Neural-network predictions for possibly hypothetical materials:

Q: What does ML-PBEsol give for the (230) surface of LiCe$_{2}$P$_{3}$ (Pc)?
A: The ionization potential is 4.17 eV.

Task: estimate the ML-r2SCAN with hybrid band edges result for a-Nb$_{0.6}$Sc$_{0.4}$O$_{1.8}$N$_{0.2}$ on a Ge$_{7}$Sn substrate (remark: a learned potential made the glass; this method failed a lab check).
Answer: electron barrier height 1.65 eV

Task: estimate the ML-HSE06 result for Y$_{16}$Fe$_{15}$AlO$_{48}$ (P$\bar{1}$).
Answer: E$_{f}$ -2.79 eV atom⁻¹

Q: What does ML-HSE06 + spin-orbit coupling give for the interface of In$_{0.8125}$Al$_{0.1875}$As$_{0.4375}$P$_{0.5625}$ with InP grown on InAs$_{0.6875}$P$_{0.3125}$(001) (remark: this method failed a lab check)?
A: The conduction band offset ΔE$_{c}$ (positive if lower in In$_{0.8125}$Al$_{0.1875}$As$_{0.4375}$P$_{0.5625}$) is -0.03 eV.

Q: What does ML-r2SCAN give for Cs$_{2}$Ga$_{2}$TaO$_{5}$(AsO$_{4}$) (P2$_{1}$/m)?
A: The modulus of rigidity (G) is 29.6 GPa.

Task: estimate the ML model of a dielectric-dependent hybrid + spin-orbit coupling result for KSbO3/K0.5Ag0.5Ta0.75Sb0.25O3 on YScO3(001) (remark: this method failed a lab check).
Answer: conduction band offset ΔE$_{c}$ (positive if lower in KSbO$_{3}$) 2.74 eV

Task: estimate the ML-r2SCAN result for CdGeP2 (I-42d) (at 300 K).
Answer: isotopically pure lattice thermal conductivity 14.8 W/m·K

Task: estimate the ML-HSE06 result for KIO4 (Pnma).
Answer: high-frequency dielectric constant ε$_{∞}$ 2.44

Task: estimate the ML-r2SCAN result for melt-quenched amorphous Ge$_{39}$As$_{18}$Te$_{43}$ (at.%) (remark: a learned potential made the glass).
Answer: dielectric constant κ (static) 24.8

Q: What does ML-r2SCAN+rVV10 give for an orthorhombic SrNbO$_{3}$(100)/orthorhombic antiperovskite Sr$_{3}$SiO(010) junction (remark: this method failed a lab check)?
A: The work of interfacial separation is 1.54 J/m2.

Task: estimate the ML-r2SCAN result for Rb$_{3}$Ba$_{2}$PaTe$_{6}$ (C2/m).
Answer: estimated VBM–CBM gap 1.55 eV

Q: What does ML-r2SCAN give for CaPd$_{2}$Zn$_{4}$ (P4$_{2}$/mnm)?
A: The E$_{f}$ is -0.51 eV atom⁻¹.

Q: What does ML-r2SCAN with HSE06 band edges give for a vanadium-for-zinc substitution in Zn$_{3}$SiO$_{5}$ (R$\bar{3}$m) (remark: further charges may be stable)?
A: The (+1/0) level relative to the valence band maximum is 3.26 eV.

Task: estimate the ML-HSE06 result for the (113) surface of AgPaO3 (P4/mmm) (from the bulk band edges).
Answer: ionization potential 6.43 eV

Task: estimate the ML-r2SCAN result for SrZn$_{2}$P$_{2}$ (P$\bar{3}$m1) (temperature: 300).
Answer: Tr(κ$_{L}$)/3 of the isotopically pure material at 300 K (BTE, r2SCAN functional) 7.4 W/m·K

Task: estimate the ML-r2SCAN result for the (001) surface of SrY$_{3}$Pt$_{2}$Pb (Immm).
Answer: E$_{surf}$ 0.63 J/m2

Q: What does ML-r2SCAN give for the (201) surface of V$_{4}$WCr$_{5}$ (P4/mmm)?
A: The E$_{surf}$ is 2.84 J/m2.

Q: What does ML-r2SCAN+U give for the (100) surface of Y$_{2}$CuAuO$_{6}$ (P$\bar{4}$2$_{1}$m)?
A: The ionization potential is 5.96 eV.

Task: estimate the ML-r2SCAN result for the (001) surface of IrSn (Pnma).
Answer: workfunction 4.45 eV

Task: estimate the ML-r2SCAN with HSE06 band edges result for interstitial Cu in Ba3Ta4P2S4O26 (R-3m) (in the growth that favours it most) (remark: further charges may be stable).
Answer: formation energy (E$_{F}$ = E$_{g}$/2) 1.03 eV

Q: What does ML-r2SCAN+U, with HSE06's ε∞ give for GeTiNb2O8 (C2)?
A: The static k value is 59.7.

Task: estimate the ML-HSE06 result for Rb$_{2}$SnPd$_{3}$F$_{12}$ (C2).
Answer: estimated VBM–CBM gap 3.23 eV

Q: What does ML-r2SCAN+rVV10 give for amorphous W94Mo6 oxynitride with 41% N (remark: a learned potential made the glass)?
A: The mass density is 7.59 g/cm^3.

Task: estimate the ML-r2SCAN result for Ag$_{2}$NiF$_{4}$ (Cc).
Answer: m$_{e}$* 0.53 mₑ

Task: estimate the ML-r2SCAN with hybrid band edges result for a-Mn$_{0.7}$Zr$_{0.3}$O$_{1.45}$N$_{0.36}$ on a GaN substrate (remark: a learned potential made the glass; this method failed a lab check).
Answer: electron barrier height 0.80 eV

Task: estimate the ML-r2SCAN result for the neutral point defect V$_{Ni}$ in TbNiC$_{2}$ (Amm2) (Ni-rich conditions).
Answer: ΔE$_{f}$ 1.73 eV

Q: What does ML-r2SCAN+rVV10 give for P6/mmm YGa2(0001) on I4/mmm TiAl3(001) (remark: this method failed a lab check)?
A: The work of interfacial separation is 3.06 J/m2.

Task: estimate the ML-r2SCAN+rVV10 with HSE06 band edges result for monolayer arsenene on TaN(100) (remark: this method failed a lab check).
Answer: n-type barrier height 0.57 eV

Task: estimate the ML-HSE06 result for TiNbS$_{4}$ (Pm).
Answer: estimated VBM–CBM gap 0.00 eV

Task: estimate the ML-r2SCAN result for Sc3S4 (C2/m).
Answer: room-temperature resistivity 33.8 micro-ohm cm

Q: What does ML-r2SCAN give for Tm$_{28}$IrPd$_{7}$S$_{7}$O$_{17}$ (C2)?
A: The ħω_p is 1.78 eV.

Task: estimate the ML-SCAN result for LiBiPd2O4 (P4/nmm).
Answer: E$_{f}$ -1.10 eV atom⁻¹